Values estimated by a neural network for real and hypothetical materials.

amorphous Nb2O5–SiO2–TiO2 (51.5 mol% Nb2O5, 31.8 mol% SiO2, 16.7 mol% TiO2) by ML-r²SCAN (remark: a learned potential made the glass) → dielectric constant κ (static) 17.3